Machine-learning estimates, not calculations

- cubic C (space group #227), substitutional Si dopant adjacent to a native C interstitial (Si_C–Cᵢ): ML-HSE pair binding energy for Si_C (q = 0) + Cᵢ (q = 0) -> (Si_C-Cᵢ) (q = 0) (isolated defects minus complex) 1.21 eV
- 4H-SiC, P substitutional on Si adjacent to a Si vacancy (PSi–VSi): ML-HSE pair binding energy for Fermi level at the valence band maximum (isolated defects minus complex) 0.03 eV
- zinc-blende GaP, Cl substitutional on P adjacent to an interstitial Cr atom (Cl_P–Crᵢ): surrogate HSE pair binding energy for Cl_P (q = 0) + Crᵢ (q = -1) -> (Cl_P-Crᵢ) (q = -1) (isolated defects minus complex) 0.89 eV
- bromellite (BeO), As substitutional on Be adjacent to an interstitial Na atom (As_Be–Naᵢ): ML-estimated HSE pair binding energy for Fermi level in the middle of the gap (isolated defects minus complex) -0.68 eV
- monoclinic HfO₂, Ca substitutional on Hf adjacent to a Se substitutional on O (CaHf–SeO): estimated HSE pair binding energy for Fermi level in the middle of the gap (isolated defects minus complex) 0.37 eV
- monoclinic InGaZnO₄ (space group #10), Be substitutional on Ga adjacent to a Fe substitutional on Ga (BeGa–FeGa), ordered arrangement of the alloy atoms: surrogate HSE pair binding energy for neutral defects (isolated defects minus complex) 0.28 eV
- ceria (CeO₂), C substitutional on Ce adjacent to an interstitial Na atom (C_Ce–Naᵢ): ML-estimated HSE pair binding energy for C_Ce (q = +3) + Naᵢ (q = +1) -> (C_Ce-Naᵢ) (q = +4) (isolated defects minus complex) 0.47 eV
- bixbyite In₂O₃ (space group #206), N substitutional on O adjacent to an interstitial Li atom (N_O–Liᵢ): estimated HSE pair binding energy for neutral defects (isolated defects minus complex) 1.19 eV